Rough figures, taken from calculations and perturbed at random.

Our approximate r2SCAN (VASP, unrelaxed) estimate of the segregation energy with respect to a bulk site for the As-doped a-Ti0.50(Si,Ge)0.50/Si0.5Ge0.5 contact (wide-cell sample 6, dopant on Ge site 6 in plane 4, with 2 Ge and 2 Si neighbors) is -0.60 eV.
Result for Ga for Si in plane 3 (site 1, with 4 Si as neighbours) at a contact of amorphous Ti0.50Si0.50 on Si, sample 2, approximate r2SCAN (VASP, relaxed) level, segregation energy with respect to a bulk site: about -0.97 eV.
For C replacing Ge on the amorphous side of the Ti0.50(Si,Ge)0.50/Si0.5Ge0.5 contact (site 24 of wide sample 6, 7-fold Ti coordination), we find the approximate r2SCAN (VASP, relaxed, k points: 3) segregation energy with respect to a bulk site to be -0.43 eV.
With approximate r2SCAN (Ansatz, on VASP's structure, k points: 4), the segregation energy with respect to a bulk site for Ga_Si at the a-Ti0.33Si0.67/Si contact (sample 4, plane 1, site 3, neighbours: 1 Ti, 3 Si) is -0.66 eV.
Entry for the amorphous Ti0.50(Si,Ge)0.50 contact to Si0.5Ge0.5 with Si replaced by Se at film site 29 (neighbouring atoms 7 Ti, 1 Ge and 1 Si, wide sample 9): approximate r2SCAN (VASP, relaxed) segregation energy with respect to a bulk site = -1.68 eV.
For the B-on-Si defect in atomic layer 4 (site 1, next to 4 Si atoms) of the Si/amorphous Ti0.50Si0.50 junction, sample 23, the segregation energy with respect to a bulk site at the approximate r2SCAN (VASP, relaxed) level of theory is -0.49 eV.
